Rough figures, taken from calculations and perturbed at random.

The maximum saddle-point energy of jumps in which the solute moves that approximate DFT-r2SCAN assigns to the Cl–vacancy pair moving on the O sublattice in hexagonal lanthanum oxide (q=+1) (remark: If the spin changes on the way, to 2 unpaired electrons, the barrier in r2SCAN could be as low as 2.40 eV; If the spin changes on the way, to 2 unpaired electrons, the barrier in HSE06 could be as low as 2.57 eV) is 1.76 eV.
Our approximate DFT-r2SCAN estimate of the maximum saddle-point energy of jumps in which the solute moves for the F–vacancy pair moving on the N sublattice in gallium nitride (q=+3) (remark: The guest and the vacancy have formal charges of one sign, so they may repel, and be kept together only by the definition) is 2.90 eV.
If approximate DFT-HSE06 is used for the Ca–vacancy pair moving on the Zn sublattice in zinc telluride (q=-2), the resulting maximum saddle-point energy of jumps in which the solute moves is about 0.3 eV.
Note on the S–vacancy pair moving on the O sublattice in zircon-type ZrSiO4 (q=0) (remark: At the highest saddle the closed shell isn't the lowest electronic state): maximum saddle-point energy of jumps in which the solute moves with approximate DFT-HSE06 is 3.64 eV.
For the Ca–vacancy pair moving on the Zn sublattice in zinc selenide (q=-2) (remark: The r2SCAN search in 128 sites also met a path whose top is at only about 1.3 eV), the maximum saddle-point energy of jumps in which the solute moves at the approximate DFT-HSE06 level of theory is 0.1 eV.
The approximate DFT-HSE06 value of the maximum saddle-point energy of jumps in which the solute moves for the Se–vacancy pair moving on the Si sublattice in silicon (q=0, unpaired electrons: 2) (remark: If the spin changes on the way, to 0 unpaired electrons, the barrier in r2SCAN could be as low as 2.00 eV; If the spin changes on the way, to 0 unpaired electrons, the barrier in HSE06 could be as low as 2.01 eV) is about 0.91 eV.
With exchange and correlation described by approximate DFT-r2SCAN, the maximum saddle-point energy of jumps in which the solute moves for the W–vacancy pair moving on the Ti sublattice in rock-salt titanium carbide (remark: The C atoms round a vacancy of Ti can bond to each other in many ways, of which a search meets only some) is about 7.6 eV.
Checked the approximate DFT-HSE06 maximum saddle-point energy of jumps in which the solute moves for the O–vacancy pair moving on the Ge sublattice in germanium (q=0) (remark: At the lowest form or the saddle a carrier is only weakly bound, and spreads over much of the supercell) and got 0.8 eV.
Using approximate DFT-r2SCAN, we find that the maximum saddle-point energy of jumps in which the solute moves for the As–vacancy pair moving on the N sublattice in orthorhombic disilicon dinitride oxide (q=+1) (remark: The program warned of excitonic_instability at the lowest form or on the highest hop, so an electronic state may not be the lowest; At the highest saddle the closed shell isn't the lowest electronic state) is about 3.8 eV.
For reference, the approximate DFT-r2SCAN maximum saddle-point energy of jumps in which the solute moves for Al migration by the vacancy mechanism in GaSb (F-43m, zinc-blende, on Ga's site, paired with a vacancy of Ga, charge -3) is 1.5 eV.
Within the approximate DFT-r2SCAN approximation, the maximum saddle-point energy of jumps in which the solute moves for Re migration by the vacancy mechanism in Pt (Fm-3m, fcc, on Pt's site, paired with a vacancy of Pt) takes the value about 2.88 eV.
In the approximate DFT-HSE06 description of the Mg–vacancy pair moving on the Cd sublattice in cadmium telluride (q=-2), the maximum saddle-point energy of jumps in which the solute moves is about 0.86 eV.
Approximate DFT-HSE06 | the S–vacancy pair moving on the O sublattice in rutile titanium dioxide (q=+2) | maximum saddle-point energy of jumps in which the solute moves | about 0.10 eV
If you need the maximum saddle-point energy of jumps in which the solute moves for the N–vacancy pair moving on the S sublattice in bulk 2H-tungsten disulfide (q=+1), approximate DFT-HSE06 gives about 3.61 eV.
